formula; method; remark; result
InₓAl₁₋ₓP (x = 0.75)/AlAs heterojunction, coherently strained to (001)-oriented GaP; ML-HSE06+SOC; this method failed a lab check; conduction band offset ΔEc (positive if lower in In₀.₇₅Al₀.₂₅P) -0.16 eV
InₓAl₁₋ₓP (x = 0.0625)/Hg₀.₁₂₅Zn₀.₈₇₅S₀.₆₈₇₅Se₀.₃₁₂₅ heterojunction, coherently strained to (110)-oriented GaAs; ML-HSE06+SOC; this method failed a lab check; conduction band offset ΔEc (positive if lower in In₀.₀₆₂₅Al₀.₉₃₇₅P) -0.25 eV